Q: What does ML-r2SCAN and r2SCAN+rVV10 give for Er3Te3ICl2 in Pmmn?
A: The high-frequency dielectric constant is 5.81.

Q: What does ML-HSE06 hybrid DFT give for K4Li2MgAg2B2O8 in C2?
A: The high-frequency dielectric constant is 2.82.

Task: estimate the ML-HSE06 hybrid DFT result for ZrHfSr2O6 in Fm-3m, no. 225.
Answer: high-frequency dielectric constant 3.91

Q: What does ML-HSE06 hybrid DFT give for Ga2TeS4 in I4/m?
A: The high-frequency dielectric constant is 7.08.